Rough figures, taken from calculations and perturbed at random

| formula | system | functional | remark | result |
|---|---|---|---|---|
| aluminum nitride | pair made of a native nitrogen interstitial and a native nitrogen interstitial | approximate HSE06 hybrid DFT | the host may rearrange around N_i–N_i(-4); N_i–N_i(-4) may not be converged | transition level (2−/4−) below E$_{c}$ 0.14 eV |
| monoclinic zirconium dioxide | pair made of nitrogen at the oxygen position and scandium at the zirconium position | approximate HSE06 hybrid DFT | the host may rearrange around N_O–Sc_Zr(+3) | triple donor level (3+/2+) below E$_{c}$ 3.8 eV |